Within ML-r²SCAN, Y12Ni6Bi (110) [Im-3] is found to have a r²SCAN adsorption energy of H2O of -1.01 eV. Within ML-RPBE, Zn2GeSiAs4 (100) [I-4] is found to have an E_ads(H) from RPBE of -0.02 eV. Within ML-r²SCAN+rVV10 with HSE06 band edges, a tetragonal AlInAs2(112) [zincblende (110)]/trigonal Se(10-10) heterostructure is found to have a VBO (AlInAs2 relative to Se) of 0.06 eV. RbTeF5 [Pnma] was studied in ML-r²SCAN, where its predicted band gap equals 5.74 eV.